Estimated by a model fitted to DFT

[ML-predicted r²SCAN+rVV10] cubic HfRu(111)/orthorhombic CoGe₂(111): work of separation (WoS) = 3.87 J m⁻²
[ML-predicted r²SCAN+rVV10] Ga(010)/MgCO₃(10−14) (remark: this method failed a lab check: a work of adhesion's change between two substrates): interfacial cleavage energy = 0.29 J m⁻²
[ML-predicted r²SCAN+rVV10] cubic SrMg(111)/delafossite PtCoO₂(0001): work of separation (WoS) = 4.6 J m⁻²
[ML-predicted r²SCAN+rVV10] delafossite PtCoO₂(0001)/monoclinic Ca₃V₂O₈(201) (remark: this method failed a lab check: work of separation): work of separation (WoS) = 2.16 J m⁻²
[ML-predicted r²SCAN+rVV10] I41md NbAs(101) on Pm-3m NdB6(111): work of separation (WoS) = 1.72 J m⁻²
[ML-predicted r²SCAN+rVV10] 1T'-MoTe₂(001)/β-Zr₂N₂S(0001) (remark: this method failed a lab check: work of separation): work of separation (WoS) = 0.62 J m⁻²
[ML-predicted r²SCAN+rVV10] Fm-3m Ni(111) on C2/c Nb2O5(100) (remark: this method failed a lab check: work of separation): work of separation (WoS) = 1.31 J m⁻²
[ML-predicted r²SCAN+rVV10] orthorhombic Zr₂Se(010)/trigonal Li₂CeN₂(0001) (remark: this method failed a lab check: work of separation): work of separation (WoS) = 1.63 J m⁻²
[ML-predicted r²SCAN+rVV10] R-3m B6O(01-12) on R-3c Al2O3(11-23): work of separation (WoS) = 1.8 J m⁻²
[ML-predicted r²SCAN+rVV10] CsCl-type YbPd(111)/orthorhombic ScSi(010): work of separation (WoS) = 2.74 J m⁻²
[ML-predicted r²SCAN+rVV10] I4/mcm Zr2Si(101) on I4/mmm K2UO4(001) (remark: this method failed a lab check: work of separation): work of separation (WoS) = 1.49 J m⁻²
[ML-predicted r²SCAN+rVV10] hexagonal NbB₂(10-11)/tetragonal LaOF(001) (remark: this method failed a lab check: work of separation): work of separation (WoS) = 1.34 J m⁻²
[ML-predicted r²SCAN+rVV10] hexagonal Ti₂AlC(0001)/cubic BaNbO₃(110): work of separation (WoS) = 2.57 J m⁻²
[ML-predicted r²SCAN+rVV10] I4/mcm Ta2B(101) on Pbcm CaNb2O4(010) (remark: this method failed a lab check: work of separation): work of separation (WoS) = 1.13 J m⁻²
[ML-predicted r²SCAN+rVV10] orthorhombic NbB(010)/bcc Mo(110): work of separation (WoS) = 4.92 J m⁻²
[ML-predicted r²SCAN+rVV10] cubic BaZrO₃(110)/orthorhombic Gd₃NbO₇(100): work of separation (WoS) = 1.95 J m⁻²
[ML-predicted r²SCAN+rVV10] B2 ErMg(100)/hexagonal YB₂(11-20): work of separation (WoS) = 2.67 J m⁻²
[ML-predicted r²SCAN+rVV10] cubic ZnSe(111)A/rhombohedral KLaTe₂(0001): work of separation (WoS) = 0.23 J m⁻²
[ML-predicted r²SCAN+rVV10] Pa-3 PdAs2(110) on Fd-3m YRh2(110): work of separation (WoS) = 3 J m⁻²
[ML-predicted r²SCAN+rVV10] tetragonal TaMoN(001)/cubic LaP(100) (remark: this method failed a lab check: work of separation): work of separation (WoS) = 1.33 J m⁻²
[ML-predicted r²SCAN+rVV10] orthorhombic YSi(111)/rhombohedral BaTiO₃(11-20) (remark: this method failed a lab check: work of separation): work of separation (WoS) = 1.44 J m⁻²
[ML-predicted r²SCAN+rVV10] fcc Pd(100)/antifluorite Na₂O(111) (remark: this method failed a lab check: work of separation): work of separation (WoS) = 0.7 J m⁻²
[ML-predicted r²SCAN+rVV10] P2/c ScTaO4(110) on Pnma ScAlO3(100): work of separation (WoS) = 1.91 J m⁻²
[ML-predicted r²SCAN+rVV10] hexagonal K₃Bi(0001)/trigonal Ac₂O₃(0001): work of separation (WoS) = 0.31 J m⁻²
[ML-predicted r²SCAN+rVV10] I4/mmm TiAl3(001) on Fm-3m HfB12(111): work of separation (WoS) = 5.56 J m⁻²
[ML-predicted r²SCAN+rVV10] monoclinic Cu₂SiS₃(010)/cubic CoO(100): work of separation (WoS) = 0.78 J m⁻²
[ML-predicted r²SCAN+rVV10] Ni(111)/NbC(110) (remark: this method has passed no lab check, and failed one on pairs that react): interfacial cleavage energy = 4.41 J m⁻²
[ML-predicted r²SCAN+rVV10] Zn(0001)/V-terminated V₃Si(001) (remark: this method has passed no lab check, and failed one on pairs that react): interfacial cleavage energy = 2.97 J m⁻²
[ML-predicted r²SCAN+rVV10] rhombohedral PdCoO₂(01-15)/orthorhombic Gd₃GaO₆(110) (remark: this method failed a lab check: work of separation): work of separation (WoS) = 2.02 J m⁻²
[ML-predicted r²SCAN+rVV10] hexagonal Mg(10-11)/trigonal ThCu₂P₂(10-11) (remark: this method failed a lab check: work of separation): work of separation (WoS) = 0.99 J m⁻²
[ML-predicted r²SCAN+rVV10] cubic MgSe₂(100)/cubic SiC₂N₄(100): work of separation (WoS) = 0.83 J m⁻²
[ML-predicted r²SCAN+rVV10] η′-Cu₆Sn₅(100)/rhombohedral RbLuO₂(10-14) (remark: this method failed a lab check: work of separation): work of separation (WoS) = 0.79 J m⁻²